{"compound": "orthorhombic CuHgSCl", "space_group": "Pna21", "method": "ML-r²SCAN", "isotropic average of the lattice thermal conductivity tensor at 300 K without isotopic disorder (phonon Boltzmann equation, r2SCAN meta-GGA) [W/m·K]": 0.6}